Ga2 O7 Si2 [No. 12] | ML-HSE | electronic contribution to the dielectric constant: 3.09
amorphous Si-Al-Sc-O-N (cation ratio Si:Al:Sc = 56:35:9, N/(N+O) = 0.33) | an ML model of a learned potential | density: 2.83 g/cc
Zn0.6875Cd0.3125Se/In0.0625Ga0.9375Sb on InP(001) | ML-HSE06+SOC (remark: this method failed a lab check) | conduction-band offset (second layer minus the first layer): 0.45 eV
orthorhombic CaTi$_{2}$O$_{4}$(001)/orthorhombic BaPdS$_{2}$(010) stack | ML-r2SCAN+rVV10 with HSE06 band edges (remark: this method failed a lab check) | Schottky barrier to the conduction band: 0.10 eV
B5 Ta2(0001) [No. 166] | ML-r²SCAN | work function Φ: 6.33 eV
interface of In$_{x}$Ga$_{1-x}$As (x = 0.6875) with In$_{x}$Al$_{1-x}$As (x = 0.625), strained to In$_{0.7}$Al$_{0.3}$As (001) | ML-HSE06+SOC (remark: this method failed a lab check) | valence-band offset (first layer minus the second layer): 0.19 eV
amorphous In$_{0.64}$Zn$_{0.32}$Hf$_{0.04}$O$_{x}$ | ML-r2SCAN+rVV10 (remark: a learned potential made the glass) | Young's modulus E: 107 GPa
Al2 O5 Si1 [No. 5], neutral vacant Si site (VSi), Si-rich | ML-r2SCAN+U | E$_{form}$: 14.39 eV
Cd2 Mg3 O6 Rh1 [No. 65] | ML-r²SCAN | free-carrier plasma frequency: 1.74 eV
Cu2 Pd1 Y2 [No. 71] | ML-r²SCAN | free-carrier plasma frequency: 4.12 eV
Cd2 Mg1 Te3 [No. 119] | ML-HSE | estimated band gap: 2.08 eV
SrAg8Ga4 [I4/mmm] | ML-r²SCAN | formation enthalpy: -0.14 eV per atom
orthorhombic Rb$_{2}$S$_{3}$(110) covered by orthorhombic AlInN$_{2}$(010) [wurtzite (10-10)] | ML-r2SCAN+rVV10 with HSE06 band edges | valence-band offset (film minus the substrate): -0.61 eV
In2V2O7 [I41md] | ML-r2SCAN+U | average electron effective mass: 1.97 m_0
Co1 Ni1 O2 [No. 123] | ML-r2SCAN+U | shear modulus: 94 GPa
K1 Ra3 Te4(01$\bar{1}$8) [No. 166] | ML-r²SCAN | work function Φ: 4.26 eV